# A fitted model's guesses (not calculations)

monoclinic K₂Ni(NO₃)₄ [Cc], point defect V_Ni⁰, μ_Ni at the Ni-rich limit | ML-DFT-r2SCAN | formation enthalpy: 4.84 eV
orthorhombic Y₂Ge [Amm2], point defect V_Y⁰, μ_Y at the Y-rich limit | ML-DFT-r2SCAN | formation enthalpy: 2.01 eV
tetragonal YTi₂W₄ [I4/mmm], point defect V_Ti⁰, μ_Ti at the Ti-rich limit | ML-DFT-r2SCAN | formation enthalpy: 2.96 eV
Zr4Cu2N [Fd-3m], neutral Cu vacancy, Cu-rich | ML-DFT-r2SCAN | formation enthalpy: 1.47 eV
tetragonal NiW₂O₆ [P4₂/mnm], point defect V_O⁰, μ_O at the O-rich limit | ML-DFT-r2SCAN | formation enthalpy: 5.30 eV
monoclinic InTaO₄ [C2/c], point defect V_In⁰, μ_In at the In-rich limit | ML-DFT-r2SCAN | formation enthalpy: 9.06 eV
orthorhombic Zn₂GeSiN₄ [Pmn2₁], point defect V_N⁰, μ_N at the N-rich limit | ML-DFT-r2SCAN | formation enthalpy: 3.91 eV
hexagonal ScTi₃N₄ [P6₃/mmc], point defect V_N⁰, μ_N at the N-rich limit | ML-DFT-r2SCAN | formation enthalpy: 3.24 eV
orthorhombic LaScO₃ [Pnma], point defect V_Sc⁰, μ_Sc at the Sc-rich limit | ML-r²SCAN+U | formation enthalpy: 14.14 eV
cubic CrAl₁₂ [Im3̄], point defect V_Al⁰, μ_Al at the Al-rich limit | ML-DFT-r2SCAN | formation enthalpy: 1.26 eV
tetragonal Sc₉Cr₅Ni₃BO₁₂ [P4/nmm], point defect V_Sc⁰, μ_Sc at the Sc-rich limit | ML-DFT-r2SCAN | formation enthalpy: 3.89 eV
cuprorivaite (CaCuSi₄O₁₀), point defect V_O⁰, μ_O at the O-rich limit | ML-DFT-r2SCAN | formation enthalpy: 5.03 eV